Machine-learning estimates, not calculations

ML-HSE06 predicts that one B atom in place of a host Hf atom paired with La at a site normally held by Hf at nearest-neighbour distance in monoclinic HfO2 (P21/c) has a binding energy (positive if they attract) (B_Hf(0) + La_Hf(-1) → B_Hf–La_Hf(-1)) of 1.27 eV.